Output of a DFT surrogate:

Within ML-r2SCAN with HSE06 band edges, ReB2 on a ZnO(10-10) substrate (remark: this method failed a lab check) is found to have an n-type Schottky barrier of -0.24 eV. Within ML-r2SCAN with HSE06 band edges, Fe3Ge on a Ge(110) substrate (remark: this method failed a lab check) is found to have an n-type Schottky barrier of 0.51 eV. Within ML-r2SCAN with HSE06 band edges, TiPdGe on a Ge(110) substrate (remark: this method failed a lab check) is found to have an n-type Schottky barrier of 0.53 eV. Within ML-r2SCAN with HSE06 band edges, ScB12 on a 4H-SiC(0001) substrate (remark: this method failed a lab check) is found to have an n-type Schottky barrier of 1.09 eV. CoSn2 on a c-BN(110) substrate was studied in ML-r2SCAN with HSE06 band edges (remark: this method failed a lab check), where its n-type Schottky barrier equals 2.46 eV. IrSn on an InAs(110) substrate was studied in ML-r2SCAN with HSE06 band edges (remark: this method failed a lab check), where its n-type Schottky barrier equals -0.37 eV. Y3Si5 on a 3C-SiC(100) substrate was studied in ML-r2SCAN with HSE06 band edges (remark: this method failed a lab check), where its n-type Schottky barrier equals 0.22 eV. NbB on a GaN(10-10) substrate was studied in ML-r2SCAN with HSE06 band edges (remark: this method failed a lab check), where its n-type Schottky barrier equals 0.88 eV. Within ML-r2SCAN with HSE06 band edges, PdCu3 on ZnS(110) (remark: this method failed a lab check) is found to have an n-type Schottky barrier of 1.59 eV. CuSe2 on a H-terminated diamond(110) substrate was studied in ML-r2SCAN with HSE06 band edges (remark: this method failed a lab check), where its n-type Schottky barrier equals 4.91 eV. Au3In on a GaN(000-1) substrate was studied in ML-r2SCAN with HSE06 band edges (remark: this method failed a lab check), where its n-type Schottky barrier equals 1.98 eV. ZrZn on α-Ga2O3(0001) was studied in ML-r2SCAN with HSE06 band edges (remark: this method failed a lab check), where its n-type Schottky barrier equals 0.05 eV. Within ML-r2SCAN with HSE06 band edges, Zr2Ga on a Si(100) substrate, with segregated P (remark: this method failed a lab check) is found to have an n-type Schottky barrier of 0.28 eV. ZrIr2 on a Ge(111) substrate was studied in ML-r2SCAN with HSE06 band edges (remark: this method failed a lab check), where its n-type Schottky barrier equals 0.50 eV. TiP on H-terminated diamond(110) was studied in ML-r2SCAN with HSE06 band edges (remark: this method failed a lab check), where its n-type Schottky barrier equals 4.91 eV. Within ML-r2SCAN with HSE06 band edges, VNi2 on an α-Ga2O3(0001) substrate (remark: this method failed a lab check) is found to have an n-type Schottky barrier of 0.44 eV. Within ML-r2SCAN with HSE06 band edges, TiCu2Al on InAlAs2(001) (remark: this method failed a lab check) is found to have an n-type Schottky barrier of 0.37 eV. Within ML-r2SCAN with HSE06 band edges, YGa6 on an AlGaN2(000-1) substrate (remark: this method failed a lab check) is found to have an n-type Schottky barrier of 1.82 eV. Within ML-r2SCAN with HSE06 band edges, Nb2AlC on a CdTe(110) substrate (remark: this method failed a lab check) is found to have an n-type Schottky barrier of -0.07 eV. Within ML-r2SCAN with HSE06 band edges, AuCu3 on Ge(110) (remark: this method failed a lab check) is found to have an n-type Schottky barrier of 0.59 eV. Within ML-r2SCAN with HSE06 band edges, LaTe on a GaP(100) substrate (remark: this method failed a lab check) is found to have an n-type Schottky barrier of 1.08 eV. Within ML-r2SCAN with HSE06 band edges, YRh5 on diamond(111) (remark: this method failed a lab check) is found to have an n-type Schottky barrier of 4.05 eV. Within ML-r2SCAN with HSE06 band edges, Ti2Pd3 on GaN(0001) (remark: this method failed a lab check) is found to have an n-type Schottky barrier of 0.58 eV. Within ML-r2SCAN with HSE06 band edges, CoAl on O-terminated diamond(111) (remark: this method failed a lab check) is found to have an n-type Schottky barrier of 3.41 eV. V3Pt on a diamond(110) substrate was studied in ML-r2SCAN with HSE06 band edges (remark: this method failed a lab check), where its n-type Schottky barrier equals 4.19 eV. Within ML-r2SCAN with HSE06 band edges, Ni2B on a GaN(0001) substrate (remark: this method failed a lab check) is found to have an n-type Schottky barrier of 1.27 eV. TiCu2Al on AlN(10-10) was studied in ML-r2SCAN with HSE06 band edges (remark: this method failed a lab check), where its n-type Schottky barrier equals 2.51 eV. Within ML-r2SCAN with HSE06 band edges, Nb3Ga on a 4H-SiC(0001) substrate (remark: this method failed a lab check) is found to have an n-type Schottky barrier of 0.92 eV. Within ML-r2SCAN with HSE06 band edges, PtSn on a Ge(110) substrate (remark: this method failed a lab check) is found to have an n-type Schottky barrier of 0.66 eV. Within ML-r2SCAN with HSE06 band edges, Zr2Ag on a Ge(111) substrate (remark: this method failed a lab check) is found to have an n-type Schottky barrier of 0.47 eV. Within ML-r2SCAN with HSE06 band edges, RuSb on a 6H-SiC(0001) substrate (remark: this method failed a lab check) is found to have an n-type Schottky barrier of 0.79 eV. Within ML-r2SCAN with HSE06 band edges, MoSi2 on a diamond(100) substrate (remark: this method failed a lab check) is found to have an n-type Schottky barrier of 4.48 eV.